Calculated results with some random noise added

Y(Al)-Y(Al) in α-aluminum(III) oxide (R3̄c) was studied in approximate HSE06, where its E_b (Fermi level at the valence band maximum, energy released on pairing) equals -0.22 eV.

Within approximate HSE06, C on Ga's site next to Cd on Ga's site in wurtzite GaN (P63mc) is found to have a (0/1+) charge transition level above the VBM of 0.71 eV.

Within approximate r²SCAN, diffusion of interstitial La in cubic aluminium arsenide (F4̄3m) (zinc-blende, 3+ charge state) (remark: In r2SCAN a form with the displaced host atom further from the guest, or the host further rearranged, lies up to 0.2 eV below the lowest compact form) is found to have a barrier to long-range migration in three dimensions of 0.79 eV.

Diffusion of interstitial Sb in cubic yttrium aluminium garnet (Ia3̄d) (garnet, 5+ charge state) was studied in approximate r²SCAN (remark: In r2SCAN a form with the displaced host atom further from the guest, or the host further rearranged, lies up to 0.6 eV below the lowest compact form), where its barrier to long-range migration in three dimensions equals 2.87 eV.

Within approximate r²SCAN, P migration by the interstitial mechanism in YOF (R-3m) (rhombohedral, charge +5) (remark: r2SCAN's barrier changed by -0.77 eV from the smaller supercell to the larger, so it may not be converged in the cell's size; In r2SCAN another form that isn't compact lies up to 0.1 eV below the one that the barrier counts from; In r2SCAN the search met a form with two or more host atoms on other elements' sites, 4.0 eV under the path's top; The r2SCAN search in 96 sites also met a path whose top is at only about 1.8 eV; The lowest form's or the saddle's largest moves, in the smaller cell and then in HSE06, add up to over 0.8 Å, so HSE06's value is less sure) is found to have a migration barrier within the (0 0 1) plane of 2.49 eV.

Within approximate HSE06, Y(La)-Vac(O) in hexagonal lanthanum sesquioxide (P3̄m1) is found to have an E_b ((Y(La)–Vac(O))⁰ formed from Y(La)⁰ + Vac(O)⁰, energy released on pairing) of 0.23 eV.

C(P)-Zn(In) in zinc-blende indium monophosphide was studied in approximate HSE06, where its E_b (neutral defects, energy released on pairing) equals -0.31 eV.

Within approximate r²SCAN, diffusion of interstitial O in hexagonal moly disulfide (P6₃/mmc) (bulk 2H, neutral charge state) is found to have a migration barrier within the (0 0 1) plane of 1.83 eV.

Zn(Ga)-Vac(O) in beta-gallium sesquioxide was studied in approximate HSE06, where its (1-/1+) charge transition level above the VBM equals 3.64 eV.

F(O)-Y(Zr) in monoclinic ordered Hf₀.₅Zr₀.₅O₂ (Pc) (chemically ordered alloy) was studied in approximate HSE06, where its (2-/0) charge transition level above the VBM equals 5.32 eV.

B(Ga)-Vac(As) in zinc-blende gallium monoarsenide was studied in approximate HSE06 (remark: B_Ga–v_As can rearrange into a lower defect; v_As can rearrange into a lower defect), where its E_b (neutral defects, energy released on pairing) equals 0.08 eV.

Within approximate HSE06, Vac(Ga)-Hᵢ in zinc-blende gallium monophosphide (F4̄3m) (remark: v_Ga can rearrange into a lower defect) is found to have an E_b (neutral defects, energy released on pairing) of 3.57 eV.